# ML estimates (not first-principles results)

BiAuSe (Pca21) was studied in ML-PBEsol, where its estimated band gap equals 0.03 eV.

Within ML-r2SCAN+rVV10, tetragonal Sr3Cu2Ca2Sb4 (P-4m2, tetragonal) is found to have an estimated band gap of 0.46 eV.

Within ML-HSE06, orthorhombic SrSc4As4Se4 (Pmmn, orthorhombic) is found to have an estimated band gap of 0.00 eV.

Within ML-r2SCAN+rVV10, monolayer SnSe2 on Ag(110) is found to have a unrelaxed work of separation of 1.09 J/m².

Within ML-r2SCAN+rVV10, a two-layer Zn2CuO2I2 slab (remark: this method failed a lab check) is found to have a work of separation of 0.253 J/m².

a Zn gate electrode on HfO2, with 2 interfacial O atoms per nm² was studied in ML-r²SCAN (remark: a learned potential made the glass; this method failed a lab check), where its effective work function equals 4.26 eV.

triclinic SiTeS4 (P-1, triclinic) was studied in ML-r2SCAN+rVV10, where its formation energy equals -0.32 eV/atom.

monoclinic K2Sr2ThZn2O7 (P21, monoclinic) was studied in ML-r²SCAN, where its bulk modulus equals 74 GPa.

Within ML-r2SCAN+rVV10 with HSE06 band edges, ML MoSi2N4 contacted by VTe2 (remark: this method failed a lab check) is found to have an electron barrier of 1.12 eV.

Within ML-r2SCAN+rVV10, the Pt3Sn(111)/rock salt-type BaO(001) interface (remark: this method failed a lab check) is found to have a work of separation of 1.10 J/m².

Within ML-r²SCAN, the (100) surface of monoclinic TiIrO4 (P2/c, monoclinic) is found to have a work function of 5.82 eV.

amorphous Sb86La14 oxynitride with 22% N was studied in an ML model of a learned potential, where its density equals 5.25 g/cm³.